# Learned estimates of DFT results for materials that may not exist (not simulated directly)

crystal & space group & system & functional & remark & result \\
\hline
K₂AsBr₅ & I4mm, No. 107 & - & ML-r2SCAN+rVV10 & - & m_h* 1.79 m_0 \\
Dy2ScBS6 & R3 & - & ML-r2SCAN & - & CBM effective mass 1.34 m_0 \\
non-crystalline Ga₀.₅S₀.₃₈As₀.₁₂ & - & - & ML-r2SCAN with HSE06's shift & a learned potential made the glass; this method failed a lab check & predicted E_Tauc 1.57 eV \\
SiO₂/HfO₂ (amorphous, oxide dipole layer with Al/Ag = 50/50) & - & - & ML-r2SCAN & a learned potential made the glass; this method failed a lab check; the HfO2 is largely crystalline & change in threshold voltage -0.640 V \\
InAs₁₋ₓPₓ (x = 0.25)/AlAs₁₋ₓSbₓ (x = 0.75) heterojunction on a (001) InP substrate & - & - & ML-HSE06+SOC & this method failed a lab check & CBO (second layer relative to the first layer) 0.95 eV \\
AlN(0001̄) covered by NiP₃ & - & - & ML-r2SCAN with HSE06 band edges & this method failed a lab check & electron Schottky barrier 2.27 eV \\
YScO₂(O₂) & P2/c, No. 13 & (100) facet & ML-r2SCAN & - & VBM depth below vacuum 6.18 eV \\
IrO2 & Pa-3 & (111) surface & an ML model of the study of adsorption in HSE06 (starting from r2SCAN's structures) & - & ΔE_ads(OH) at the HSE06 level 0.56 eV \\